Neural-network predictions for real and hypothetical materials (not calculations)

the YxBi1−xInO3 (x = 0.5)/KTaxNb1−xO3 (x = 0.75) interface (substrate: SrTiO3(001)) was studied in an ML model of a dielectric-dependent hybrid + spin-orbit coupling (remark: this method failed a lab check), where its band offset CBM(KTa0.75Nb0.25O3) − CBM(Y0.5Bi0.5InO3) equals -1.65 eV.
Er_{Tl} in K2 S4 Sb1 Tl1 (space group Pnn2) (growth conditions most conducive to defect formation) was studied in ML-r2SCAN+rVV10 with HSE06 band edges (remark: further charges may be stable), where its defect formation energy at mid-gap equals 1.78 eV.
the GaAs1−xSbx (x = 0.6875)/AlAs1−xSbx (x = 0.9375) interface (substrate: GaSb(001)) was studied in ML-HSE06 + spin-orbit coupling (remark: this method failed a lab check), where its band offset VBM(GaAs0.3125Sb0.6875) − VBM(AlAs0.0625Sb0.9375) equals 0.43 eV.
GaP(110) with a VPd3 overlayer was studied in ML-DFT (r2SCAN), where its interface energy equals 0.26 J/m2.
Within ML-DFT (r2SCAN), Vac_{N}^0 in N23 Ti20 W4 (space group P4/mmm) (nitrogen chemical potential at its upper limit) is found to have an E_form of 0.13 eV.
Within an ML model of a dielectric-dependent hybrid + spin-orbit coupling, the PbTiO3/KTaxSb1−xO3 (x = 0.75) interface (substrate: KTaO3(001)) (remark: this method failed a lab check) is found to have a band offset VBM(PbTiO3) − VBM(KTa0.75Sb0.25O3) of 1.41 eV.
Within ML-r2SCAN+rVV10, glassy In0.57Ag0.29Se0.14 (remark: a learned potential made the glass) is found to have an E-modulus of 44.0 GPa.
Within ML-r2SCAN+rVV10, BaErNaSe3 (space group Cmcm) (at 300 K) is found to have a k_L (no isotope scattering) of 2.12 W/mK.
Within ML-r2SCAN with HSE06's shift, glassy Hf0.8Ti0.17Ge0.03O2 (remark: a learned potential made the glass; this method failed a lab check) is found to have an estimated Tauc bandgap E_g of 4.35 eV.
the P21/m ZrSe3(001)/I-42d AgGaSe2(101) interface was studied in ML-r2SCAN+rVV10 (remark: this method failed a lab check), where its interface separation energy equals 0.23 J/m2.
the ZrSiSe–ML phosphorene interface was studied in ML-r2SCAN+rVV10, where its W_ad (unrelaxed) equals 0.30 J/m2.
Within ML-DFT (r2SCAN), Sc5 Zr1(010) (space group Amm2) is found to have a H adsorption energy (r2SCAN) of -1.22 eV.
glassy HfMgSrOxNy (Hf:Mg:Sr = 58:33:9, O:N = 94:6) was studied in ML-r2SCAN with HSE06's shift (remark: a learned potential made the glass; this method failed a lab check), where its estimated Tauc bandgap E_g equals 4.72 eV.
Within ML-r2SCAN+rVV10 with HSE06 band edges, the Pm-3m LaZn(100)/Fm-3m CaS(100) contact (remark: this method failed a lab check) is found to have a Φ_Bn of 0.55 eV.
Within ML-DFT (r2SCAN), Al1 Hf1 Mo1 (space group Imma) is found to have a plasma frequency ω_p of 4.29 eV.
Within ML-r2SCAN+rVV10, LiBa2AlSi2 (space group Cmm2) is found to have a bulk modulus B_0 of 36.2 GPa.